Machine-learning estimates, not calculations

ML-predicted HSE06 gives Na on Hf's site next to Zr on Hf's site in monoclinic HfO2 (P21/c) (remark: shallow levels aren't counted) an E(-/3-) - E<sub>VBM</sub> of 1.63 eV.
ML-predicted HSE06 gives S diffusing interstitially in 3C-SiC (F-43m) (-2 charge state) a migration barrier of 1.91 eV.